Surrogate-model predictions

Task: estimate the surrogate HSE result for a Hf interstitial complexed with a Se-on-O substitution (Hfᵢ–Se_O) in monoclinic hafnium dioxide (remark: shallow levels aren't counted).
Answer: transition level above valence band (-1/-2) 5.44 eV

Q: What does ML-estimated HSE give for H at an interstitial site complexed with a Se substitutional (Hᵢ–Se_Si) in silicon (remark: shallow levels aren't counted)?
A: The transition level above valence band (+1/0) is 1.04 eV.

Q: What does surrogate HSE give for Na at an interstitial site complexed with a C-on-O substitution (Naᵢ–C_O) in cubic scandium(III) oxide?
A: The binding energy (positive if they attract) (between neutral defects) is 2.9 eV.

Q: What does ML-predicted HSE give for H at an interstitial site complexed with a F-on-As substitution (Hᵢ–F_As) in gallium(III) arsenide?
A: The binding energy (positive if they attract) (between neutral defects) is 2.13 eV.

Q: What does ML-HSE give for a Si-on-N substitution complexed with a F-on-N substitution (Si_N–F_N) in boron nitride in F4̄3m?
A: The binding energy (positive if they attract) (F_N(0) + Si_N(-1) → F_N–Si_N(-1)) is 1.16 eV.

Task: estimate the ML-estimated HSE result for the Al vacancy complexed with a Sn-on-Al substitution (V_Al–Sn_Al) in aluminum nitride.
Answer: binding energy (positive if they attract) (Sn_Al(+1) + v_Al(-3) → Sn_Al–v_Al(-2)) 1.86 eV

Q: What does surrogate HSE give for the O vacancy complexed with a Ni-on-Al substitution (V_O–Ni_Al) in alpha-aluminium oxide in R3̄c (remark: shallow levels aren't counted)?
A: The transition level above valence band (-2/-3) is 7.5 eV.

Q: What does estimated HSE give for Ni at an interstitial site complexed with a C-on-S substitution (Niᵢ–C_S) in 2H-molybdenum(IV) sulfide (remark: shallow levels aren't counted)?
A: The transition level above valence band (+1/0) is 0.04 eV.